Calculated results with some random noise added

At the approximate hybrid DFT (HSE06) level, a defect pair of Li incorporated on the Al sublattice and Y incorporated on the Al sublattice (LiAl–YAl) in AlN shows a (-/2-) level relative to the valence band maximum of 2.11 eV.
According to approximate hybrid DFT (HSE06), Se on S's site next to a vacancy of S in 2H-MoS2 (P63/mmc) (remark: Se_S–v_S(-1) has its parts in two layers; at or just beyond a band edge in HSE06) has a (-/2-) level relative to the valence band maximum of 1.38 eV.
According to approximate hybrid DFT (HSE06), C on Al's site next to La on Al's site in α-Al2O3 (R-3c) (remark: C_Al–La_Al(-4) has rearranged away from the named sites; the host may rearrange around C_Al–La_Al(-4); C_Al–La_Al(-4) may not be converged; C_Al–La_Al(-5) can rearrange into a lower defect; C_Al–La_Al(-5) has rearranged away from the named sites; the host may rearrange around C_Al–La_Al(-5); C_Al–La_Al(-5) may not be converged) has a (4-/5-) level relative to the valence band maximum of 6.91 eV.
At the approximate hybrid DFT (HSE06) level, a defect pair of Sr incorporated on the Hf sublattice and an O vacancy (SrHf–VO) in o-HfO2 (Pca21) shows a (0/-) level relative to the valence band maximum of 4.58 eV.
At the approximate hybrid DFT (HSE06) level, a defect pair of W incorporated on the Hf sublattice and an O vacancy (WHf–VO) in HfO4Zr (Pc) (chemically ordered alloy) (remark: some electrons of W_Hf–v_O(-3) may be the host's own) shows a (2-/3-) level relative to the valence band maximum of 4.86 eV.
At the approximate hybrid DFT (HSE06) level, a defect pair of La incorporated on the Hf sublattice and Ti incorporated on the Hf sublattice (LaHf–TiHf) in hafnon (HfO4Si) shows a (2+/+) level relative to the valence band maximum of 0.6 eV.
According to approximate hybrid DFT (HSE06), a defect pair of B incorporated on the Si sublattice and Cl incorporated on the C sublattice (BSi–ClC) in 4H-CSi has a (2+/+) level relative to the valence band maximum of 1.65 eV.
According to approximate hybrid DFT (HSE06), a defect pair of B incorporated on the Si sublattice and Ga incorporated on the Si sublattice (BSi–GaSi) in quartz (O2Si) (P3221) (remark: the host may rearrange around B_Si–Ga_Si(0)) has a (0/-) level relative to the valence band maximum of 1.21 eV.
According to approximate hybrid DFT (HSE06), C on N's site next to interstitial Li in wurtzite GaN (P63mc) has a (+/0) level relative to the valence band maximum of 0.56 eV.
At the approximate hybrid DFT (HSE06) level, O incorporated on the F sublattice (OF) in fluorite CaF2 (remark: the host may rearrange around O_F(+1)) shows a (+/0) level relative to the valence band maximum of 2.19 eV.
At the approximate hybrid DFT (HSE06) level, a defect pair of substitutional As and substitutional Pt (AsSi–PtSi) in Si shows a (+/0) level relative to the valence band maximum of 0.79 eV.
According to approximate hybrid DFT (HSE06), Ti incorporated on the Zr sublattice (TiZr) in baddeleyite (O2Zr) has a (-/2-) level relative to the valence band maximum of 5.18 eV.
According to approximate hybrid DFT (HSE06), a defect pair of a Ga-on-As antisite and Si incorporated on the As sublattice (GaAs–SiAs) in AsGa has a (0/-) level relative to the valence band maximum of 0.38 eV.
According to approximate hybrid DFT (HSE06), Mg incorporated on the Ge sublattice (MgGe) in α-quartz GeO2 (P3121) (remark: the host may rearrange around Mg_Ge(0); the host may rearrange around Mg_Ge(+1)) has a (+/0) level relative to the valence band maximum of 0.46 eV.
According to approximate hybrid DFT (HSE06), a defect pair of Sn incorporated on the Ga sublattice and a H interstitial (Sn_Ga–H_i) in GaInO4Zn (P2/m) (chemically ordered alloy) has a (2+/0) level relative to the valence band maximum of 3.18 eV.
According to approximate hybrid DFT (HSE06), C incorporated on the La sublattice (CLa) in hexagonal La2O3 (P-3m1) (remark: a lower state of C_La(+2) may be missing; C_La can rearrange into a lower defect; the host may rearrange around C_La(+3)) has a (3+/2+) level relative to the valence band maximum of 0.38 eV.